Within ML-DFT-r2SCAN, Mg2Ag6Pt3 (space group C2/m) is found to have a spectral reflectance R(λ) at 550 nm of 59 %.
Sc5Bi (space group Cmmm, #65) was studied in ML-DFT-r2SCAN, where its minimum Drude plasma frequency over polarization directions equals 2.1 eV.
Within ML-r2SCAN shifted to the HSE06 gap, CaMg3SiN4 (space group I4_1/a, #88) is found to have a photon energy hν at the 1 per micron onset of direct absorption of 4.1 eV.
Ca2Ge (space group Fm-3m, #225) (at 300 K) was studied in ML-DFT-r2SCAN, where its median heat-carrier lifetime equals 8 ps.
GaMoTiO6 (space group P-31c, #163) was studied in ML-DFT-r2SCAN, where its ratio of bulk modulus to shear modulus equals 2.1.
Within ML-DFT-r2SCAN, BaBiO(AsO4) (space group P-1, #2) is found to have an average LO phonon energy of 46 meV.
Within ML-r2SCAN+rVV10, MnMgTe4 (space group P2/m, #10) is found to have a lowest Drude plasma frequency of 2.3 eV.
La3Ir4Sn4 (space group Immm, #71) was studied in ML-DFT-r2SCAN, where its ħω_p (max) equals 3.6 eV.
Within ML-DFT-r2SCAN, Ti3Rh7B2 (space group P6_3/mmc, #194) is found to have a formation energy E_f calculated with spin–orbit coupling (SOC) of -0.7 eV/atom.
Within ML-DFT-r2SCAN, ScBiTeO6 (space group P-31c) is found to have a minimal lattice thermal conductivity (k_min) of 1.2 W/m-K.
NaZnRuF6 (space group Aem2, #39) was studied in ML-r2SCAN+U, where its estimated band gap volume deformation potential equals 0.5 eV.
Within ML-DFT-r2SCAN, Al2CoNiIr2 (space group P2/c) is found to have an abs((N_↑ − N_↓)/(N_↑ + N_↓)) at E_F of 9 %.
Within ML-DFT-r2SCAN, Ba2ZnO2Te (space group P4/mbm, #127) is found to have an electron m* (∥ c) of 0.4 m₀.
La2Sn2O7 (space group P-1, #2) was studied in ML-DFT-HSE06, where its estimated direct gap E_g^dir equals 4.2 eV.
Ba6CuB4C8N14 (space group P2_1/c, #14) was studied in ML-DFT-r2SCAN, where its ionic dielectric constant ε_ion equals 7.
Within ML-DFT-r2SCAN, MnAu4Ga5 (space group P4/mmm) is found to have a F_vib(100 K) of 10 meV atom⁻¹.
Within ML-r2SCAN + spin-orbit coupling, Y2InAlO6 (space group C2/m, #12) is found to have a spin splitting of the conduction band of 0 meV.
BaSi(AsO4)2 (space group C2/m, #12) was studied in ML-r2SCAN shifted to the HSE06 gap, where its Δn (long-wavelength limit) equals 0.04.
Within ML-DFT-r2SCAN, CePtIn (space group P-62m, #189) is found to have a spectral reflectance R(λ) at 450 nm of 45 %.
Within ML-DFT-r2SCAN, Zr6Ta4IrPd (space group P2/m, #10) is found to have a product of electrical resistivity ρ and carrier mean free path λ of 12 ×10⁻¹⁶ Ω m².
Within ML-DFT-r2SCAN, CaOs3PbO3 (space group I4_132, #214) is found to have a magnetic moment of 0.00 Bohr magnetons per atom.
MnIn2Te3S (space group P1) was studied in ML-r2SCAN+rVV10 and PBEsol+U, where its maximum longitudinal piezoelectric strain constant equals 5 pC/N.
Y9Mg5Ni4 (space group P4/mmm, #123) was studied in ML-DFT-r2SCAN, where its unscreened Drude plasma energy equals 2.5 eV.
Sb(0001)/Sr-terminated SrZrO3(101) (orthorhombic perovskite type) was studied in ML-r2SCAN+rVV10, where its separation between the metal and substrate slabs equals 3.1 angstrom.
Within ML-r2SCAN+rVV10 shifted to the HSE06 gap, Ba2CuH5 (space group Ama2, #40) is found to have a photon energy hν at the 10 per micron onset of direct absorption of 3.1 eV.
Within ML-r2SCAN+rVV10, K2NpVH4I16 (space group P1) is found to have a VB1–VB2 splitting in the spin channel of the VBM of 0.04 eV.
Within ML-DFT-r2SCAN, Zn2Au2Ga3 (space group C2/m, #12) is found to have a lowest Drude plasma frequency of 5.9 eV.
Within ML-DFT-r2SCAN, Sc2WO6 (space group R-3m, #166) is found to have an average phonon frequency of 376 1/cm.
Within ML-DFT-r2SCAN, InSnSbO6 (space group P4_2nm, #102) is found to have a maximum longitudinal piezoelectric stress coefficient of 0.1 C/m2.
Within ML-r2SCAN shifted to the HSE06 gap, BaMg3GeN4 (space group I4_1/a, #88) is found to have an estimated E_onset − E_g of 0.21 eV.
Rb2CuTaTe2Se2 (space group C2/c, #15) was studied in ML-r2SCAN+rVV10, where its elastic modulus equals 21 GPa.
Within ML-DFT-r2SCAN, Si2NiRhZn6 (space group Fm-3m, #225) is found to have an rms Fermi velocity ⟨v_F²⟩^(1/2) of 6.6 ×10⁵ m/s.